Source of all values: a machine-learned model estimating the named method's output, not calculations or measurements. Some random noise has been added.

Turning to an interstitial N atom at the Si(001) face beneath a layer of TiCu (relaxed from COD 1524654) (remark: an idealized interface), the surrogate r2SCAN interface segregation energy (lowest-energy interface site minus semiconductor bulk site) amounts to -2.0 eV.
In this work, the neutral binding energy (referenced to the two isolated neutral defects, positive if pairing is favoured) for a defect pair in Sc2O3 with Y occupying one Sc site next to an interstitial F atom at the surrogate HSE06 level is about 1.1 eV.
As for interstitial N at the interface of TiSi on SiGe(001) (remark: an idealized interface), the interfacial dopant segregation energy with surrogate r2SCAN comes out at about -1.9 eV.
Estimated binding energy (neutral pair relative to its separate neutral parts, positive if bound) for the first-neighbour pair formed by Ni substituting for Ga and an extra Fe atom between lattice sites in GaN (P63mc) (surrogate HSE06): 2.9 eV.
In surrogate HSE06, the binding energy (energy released when two neutral defects form a neutral pair) associated with Sc substituting for Ga adjacent to interstitial Pt in InGaZnO4 (P2/m) is 0.27 eV.
Result for N at an interstitial site immediately neighbouring Al at an interstitial site in MgO (Fm-3m) (remark: all defects neutral), surrogate HSE06 level, defect-pair binding energy: 7.6 eV.
The surrogate HSE06 data give the binding energy (separated minus paired, all defects neutral) for Cr on the Sn sublattice and Si substituting for Sn side by side in SnO as about 0.0 eV.
The table lists the surrogate HSE06 defect-pair binding energy (all species neutral, positive for attraction) for substitutional As on the Te site and P on the Te sublattice on neighbouring sites in zinc-blende ZnTe as about 0.3 eV.
Going by surrogate r2SCAN+rVV10, the relaxed separation work (lower of the values for leaving the impurity on the film or on the substrate) for the Co(0001)/Sr-ended orthorhombic perovskite-type SrHfO3(101) junction incorporating a sheet density of 6.0e14 Cr atoms per cm² (remark: this method failed a lab check: a work of adhesion's change between two substrates) should be about 2.3 J/m2.
For a system consisting of In occupying one Ge site at the junction of Zr and Ge(001) (remark: an idealized interface), the surrogate r2SCAN segregation energy (negative when the best interface site is more stable than a site inside the semiconductor) is about -1.32 eV.
